Approximate values from a learned model for materials that may not exist:

1. Nb$_{6}$C$_{5}$ in contact with 3C-SiC (001): ML-DFT-r2SCAN interfacial energy γ 2.35 J m⁻²
2. junction between CdSeTe (Te fraction 0.1875) and InAs, pseudomorphic on InP(001): ML-HSE06+SOC (remark: this method failed a lab check) valence-band offset (CdSe$_{0.8125}$Te$_{0.1875}$ minus InAs) -0.52 eV